# Output of a DFT surrogate for real and hypothetical materials (not calculations)

Compound & Theory & Interface energy [J/m2] \\
\hline
Pt3Pb on InGaP2(001) & ML-DFT (r2SCAN) & -0.55 \\
YB$_2$/GaSb(110) contact & ML-DFT (r2SCAN) & 0.61 \\
RuSb on Si(111) & ML-DFT (r2SCAN) & -0.17 \\
Pd3Sn on 3C-SiC(110) & ML-DFT (r2SCAN) & 1.72 \\
CoSn$_2$/CdSe(0001) contact & ML-DFT (r2SCAN) & 0.31 \\
PtCoO$_2$/ZnO(10-10) contact & ML-DFT (r2SCAN) & 0.03 \\
Ni$_3$Sn$_4$/AlGaN$_2$(0001) contact & ML-DFT (r2SCAN) & 1.58 \\
TiGa$_3$/Si(100) contact, with Ag segregation & ML-DFT (r2SCAN) & 1.16 \\
TiNi$_3$/AlGaAs$_2$(001) contact & ML-DFT (r2SCAN) & 1.18 \\
TaPd$_3$/AlGaAs$_2$(001) contact & ML-DFT (r2SCAN) & 0.63 \\
TaCr$_2$/InAlAs$_2$(110) contact & ML-DFT (r2SCAN) & 1.14 \\
GdSi on CdS(0001) & ML-DFT (r2SCAN) & -1.60 \\
TaIr/AlAs(110) contact & ML-DFT (r2SCAN) & 1.21 \\
Zr$_3$In/SiGe(110) contact & ML-DFT (r2SCAN) & -0.45 \\
Ni$_2$Ga$_3$/c-BN(001) contact & ML-DFT (r2SCAN) & 4.70 \\
TiCu on AlSb(110) & ML-DFT (r2SCAN) & 0.36 \\
Gd$_5$Si$_3$/InAlP$_2$(001) contact & ML-DFT (r2SCAN) & -1.10 \\
YGe/ZnSe(001) contact & ML-DFT (r2SCAN) & -1.12 \\
RuGa/GaP(110) contact & ML-DFT (r2SCAN) & 0.76 \\
PdCoO$_2$/ZnO(000-1) contact & ML-DFT (r2SCAN) & -0.07 \\
YTe on AlN(0001) & ML-DFT (r2SCAN) & 1.30 \\
TaC/Ga$_2$AsSb(110) contact & ML-DFT (r2SCAN) & 1.32 \\
MnNi$_3$/β-Ga$_2$O$_3$(001) contact & ML-DFT (r2SCAN) & 2.56 \\
LaZn5 on In2AsP(110) & ML-DFT (r2SCAN) & 0.07 \\